A fitted model's guesses (not first-principles results):

At the ML-r2SCAN with HSE06 band edges level, the point defect Cu_K in KN2H6Br (space group C2/c) (remark: further charges may be stable) shows a transition level ε(0/-) measured from the VBM of 5.0 eV.
At the ML-r2SCAN+rVV10 with HSE06 band edges level, the point defect Mg_Sc in ScCuCaTe2Se (space group Cmcm) (remark: further charges may be stable) shows a transition level ε(0/-) measured from the VBM of 0.0 eV.
At the ML-r2SCAN with HSE06 band edges level, C on P's site in PtSi3P2 (space group P1) (remark: further charges may be stable) shows a transition level ε(0/-) measured from the VBM of 0.0 eV.
According to ML-DD-RSH-CAM, the point defect Co_Ca in Ca3BN3 (space group P4/mmm) (remark: further charges may be stable) has a transition level ε(0/-) measured from the VBM of 1.6 eV.